Crystal & Space group & System & Functional & Remark & Result \\
\hline
K2SiTeO6 & R3 & neutral O vacancy, O-rich growth conditions & ML-DFT (r2SCAN) & - & E_f 2.63 eV \\
Ge2BiAu & P6322 & pair of Ge_Bi and Bi_Ge antisite defects, charge: 0 & ML-DFT (r2SCAN) & - & energy required to interchange two atoms on nearby lattice sites 0.24 eV \\
CaNi2SiH (023) & Cmcm & - & ML-RPBE & - & *OOH adsorption energy ΔE from RPBE 2.41 eV \\
Zr54As46 glass (at.%) & - & - & ML-r2SCAN+rVV10 & a learned potential made the glass & formation energy per atom (E_form) -1.01 eV per atom \\
SnTa2O6 & C2/c & W on Ta's site & ML-hybrid DFT (HSE06) & further charges may be stable & trap level E_t − E_v (0/-) 2.24 eV \\
Cu2ZnSnTe3S & Cm & - & ML-r2SCAN+rVV10 & without LO-TO splitting & highest phonon wavenumber at q = 0 (without LO–TO splitting) 291 1/cm \\
WC/Si (100) interface, with Ca segregation & - & - & ML-r2SCAN with HSE06 band edges & this method failed a lab check & n-type Schottky barrier 0.28 eV \\
Ba2Cu(PO4)2 (20-1) & C2/m & from the bulk band edges & ML-DFT (r2SCAN) & - & ionization potential 4.62 eV \\